Estimated by a model fitted to DFT

[ML-predicted HSE06] ordered Hf0.5Zr0.5O2 (Pc), complex formed by C substituting for Zr and a Be interstitial defect, compositionally ordered alloy: association energy for (C_Zr–Be_i)[0] formed from C_Zr[-2] + Be_i[+2] (positive means attraction) = 3.01 eV
[surrogate r2SCAN] indium phosphide, diffusion of interstitial K, q = +1: migration barrier = 1.16 eV
[ML-HSE06] cubic boron arsenide (F-43m), complex formed by Ni substituting for B and Ta substituting for B: association energy for E_F = E_v + E_g/2 (positive means attraction) = 0.65 eV
[ML-estimated HSE06] zinc-blende Si0.5Ge0.5, complex formed by Bi substituting for Si and Pd substituting for Si, compositionally ordered alloy: association energy for (Bi_Si–Pd_Si)[0] formed from Bi_Si[+1] + Pd_Si[-1] (positive means attraction) = 0.3 eV
[ML-estimated HSE06] cubic yttrium oxide, complex formed by Ge substituting for Y and Mg substituting for Y: association energy for (Ge_Y–Mg_Y)[-2] formed from Ge_Y[-1] + Mg_Y[-1] (positive means attraction) = -0.01 eV
[ML-estimated HSE06] quartz (silica) (P3221), complex formed by Ca substituting for Si and a N interstitial defect (remark: shallow levels aren't counted): ε(+2/+1) − E_v = 0.55 eV
[surrogate HSE06] beta-Si3N4 (P63/m), vacancy of N next to interstitial K: association energy for (V_N–K_i)[-2] formed from V_N[-1] + K_i[-1] (positive means attraction) = 2.98 eV
[surrogate HSE06] antiferrodistortive strontium titanate, complex formed by Al substituting for Ti and Ta substituting for Sr (remark: shallow levels aren't counted): ε(+2/+1) − E_v = 2.87 eV
[estimated HSE06] hexagonal lanthanum oxide, complex formed by Ca substituting for La and N substituting for O (remark: shallow levels aren't counted): ε(+4/+3) − E_v = 1.34 eV
[surrogate HSE06] sinoite (disilicon dinitride oxide), complex formed by Zn substituting for Si and a N monovacancy (remark: shallow levels aren't counted): ε(+1/0) − E_v = 1.08 eV
[ML-estimated HSE06] gallium nitride, complex formed by Ge substituting for Ga and W substituting for Ga (remark: shallow levels aren't counted): ε(+3/+2) − E_v = 1.42 eV
[estimated HSE06] HfO2 (Pca21), C on O's site next to W on Hf's site: association energy for n-type limit, E_F = E_c (positive means attraction) = -1.02 eV
[ML-predicted HSE06] MgO (Fm-3m), F on O's site next to S on O's site: association energy for p-type limit, E_F = E_v (positive means attraction) = -0.68 eV
[ML-predicted HSE06] m-zirconia, complex formed by La substituting for Zr and S substituting for O (remark: shallow levels aren't counted): E_c − ε(+5/+3) = 4.05 eV
[estimated r2SCAN] yttrium oxyfluoride (R-3m), diffusion of interstitial Fe, rhombohedral, q = +2: migration barrier = 2.27 eV
[surrogate HSE06] α-quartz germanium dioxide, complex formed by Ba substituting for Ge and a Cu interstitial defect: association energy for neutral pair from neutral constituents (positive means attraction) = 5.06 eV
[estimated HSE06] zinc-blende GaAs (F-43m), Cl on As's site next to Te on As's site (remark: shallow levels aren't counted): ε(+3/+1) − E_v = 0.62 eV
[estimated HSE06] scandium oxide (Ia-3), diffusion of interstitial Fe, bixbyite, q = 0: migration barrier = 0.95 eV
[estimated HSE06] HfSiO4 (I41/amd), Cu on Si's site next to interstitial H: association energy for (Cu_Si–H_i)[+1] formed from Cu_Si[0] + H_i[+1] (positive means attraction) = 0.91 eV
[ML-HSE06] silicon carbide (P63mc), diffusion of Si-site Ti via Si vacancies, 4H, q = -2: migration barrier = 3.61 eV
[surrogate HSE06] C (Fd-3m), B on C's site next to interstitial O (remark: shallow levels aren't counted): ε(-1/-3) − E_v = 5.12 eV
[ML-HSE06] IGZO (P2/m), complex formed by an O-on-In antisite and Sn substituting for Zn, compositionally ordered alloy: association energy for neutral pair from neutral constituents (positive means attraction) = 1.89 eV
[estimated r2SCAN] YF3 (Pnma), Fe migration by the interstitial mechanism, orthorhombic, charge +1: migration barrier = 1.07 eV
[surrogate HSE06] zinc selenide, complex formed by P substituting for Zn and a Cl interstitial defect (remark: shallow levels aren't counted): ε(+1/0) − E_v = 0.43 eV
[surrogate HSE06] β-Ga2O3 (C2/m), Te on O's site next to interstitial Cu: association energy for neutral pair from neutral constituents (positive means attraction) = 0.43 eV
[surrogate r2SCAN] GaP (F-43m), Sn migration by the interstitial mechanism, zinc-blende, charge +2: migration barrier = 1.48 eV
[ML-predicted HSE06] 2H-tungsten diselenide, complex formed by Na substituting for W and a Se self-interstitial (remark: shallow levels aren't counted): ε(+1/0) − E_v = 0.09 eV
[ML-predicted HSE06] alpha-beryllium oxide, complex formed by Cl substituting for O and a Be monovacancy (remark: shallow levels aren't counted): E_c − ε(+3/+1) = 9.06 eV
[ML-HSE06] 2H-molybdenum disulfide (P63/mmc), complex formed by Li substituting for Mo and a K interstitial defect: association energy for neutral pair from neutral constituents (positive means attraction) = 2.19 eV
[surrogate HSE06] diamond cubic Si (Fd-3m), Se on Si's site next to interstitial H (remark: shallow levels aren't counted): ε(+1/0) − E_v = 1.04 eV
[ML-predicted HSE06] rutile TiO2 (P42/mnm), Li on Ti's site next to a vacancy of Ti: association energy for (Li_Ti–V_Ti)[-1] formed from Li_Ti[-1] + V_Ti[0] (positive means attraction) = 0.7 eV
[ML-HSE06] rutile tin dioxide (P42/mnm), complex formed by Mo substituting for Sn and a Sn monovacancy: association energy for E_F = E_v + E_g/2 (positive means attraction) = 2.06 eV